Throughout this document, values are a machine-learned model's estimates of what the named functional would produce, not calculations or measurements. Some random noise has been added.

At the estimated HSE06 level, the pair binding strength (energy by which the neutral pair lies below its separate neutral constituents) for the nearest-neighbour configuration of the F_i defect and Ag on the Ge sublattice in Ge is 0.8 eV.
In the estimated r2SCAN description of C on a host lattice site at the SiGe(110) face beneath a layer of Mg (hcp) (remark: an idealized interface), the segregation energy is -0.4 eV.
For the Sn(100)/tungsten carbide-type TaN(10-10) stack with an amount of Cr equivalent to 0.38 ML between the layers (remark: this method has passed no lab check, and failed one on pairs that react), estimated r2SCAN+rVV10 gives the work of separation as about 1.4 J/m².
We consider Ge with Ag on the Ge sublattice sitting right next to Zn on a host lattice site (remark: all defects neutral), for which the estimated HSE06 defect-pair binding energy is 0.5 eV.
Result for Bi on a host lattice site at the Ge(110) face beneath a layer of LaCu2 (relaxed from COD 1524225) (remark: an idealized interface), estimated r2SCAN level, segregation energy per dopant atom: -0.94 eV.
As for an interstitial Ti atom in the interfacial region of amorphous La0.9Ga0.1O1.5/SiGe(001) (remark: an idealized interface; a learned potential made the glass), the bulk-to-interface segregation energy with estimated r2SCAN comes out at -4.26 eV.
[estimated HSE06] The incremental interstitial binding energy for the complex formed when interstitial N joins a dopant-vacancy complex of composition NV in Ge (Fd-3m) (remark: all defects neutral) is 3.41 eV.
According to estimated HSE06, the defect-pair binding energy (all species neutral, positive for attraction) for the 1NN complex of Cu substituting for Ge with a single Al interstitial in quartz-type GeO2 equals 6.62 eV.
The estimated HSE06 neutral-state binding energy for substitutional Li on the Ge site and substitutional vanadium side by side in germanium is 2.13 eV.
Estimated r2SCAN separation energy per unit area (after relaxation, impurity kept on the side that minimizes the energy) for Sn(100) on MoN(0001) (δ-MoN structure) with 0.75 ML of Cl between them (remark: not checked against measurements): 0.8 J/m2.
In the estimated HSE06 description of the first-neighbour pair formed by B occupying one Ga site and a vacancy left by a missing Ga atom in Ga2O3 (C2/m), the binding energy (drop in energy from two distant neutral defects to one neutral pair) is about 0.4 eV.
Within estimated r2SCAN+rVV10, the relaxed adhesion energy (work per area to split the interface, minimized over which surface keeps the impurity) for the Pt(111)/B-ended aluminium diboride-type TiB2(0001) junction incorporating 9.0 Zr atoms per square nanometre (remark: this method has passed no lab check, and failed one on pairs that react) comes to about 5.22 J/m2.
The estimated r2SCAN segregation energy per atom (most stable interface position minus a position inside the semiconductor) for an interface between NiGa (CsCl type) and Si(111) containing Sn on the Si sublattice (remark: an idealized interface) is about -0.6 eV.
Note on Ge occupying one B site adjacent to the Cr_i defect in zinc-blende BAs: pair binding energy (neutral charge states, negative if unbound) with estimated HSE06 is -0.05 eV.
The estimated HSE06 functional places the defect-pair binding energy (all species neutral, positive for attraction) for the 1NN complex of substitutional In on the Ge site with the Al-on-Si substitution in SiGe at 0.2 eV.
For the Mo_i defect immediately neighbouring the Hf_i defect in 4H-SiC, the estimated HSE06 binding energy (drop in energy from two distant neutral defects to one neutral pair) is 2.5 eV.
Our estimated r2SCAN estimate of the solute segregation energy (energy with the dopant at its preferred interface site less that with it in the semiconductor) for an interstitial Ag atom at the interface that Si(001) forms with Ca5Ge3 (remark: an idealized interface) is -2.21 eV.
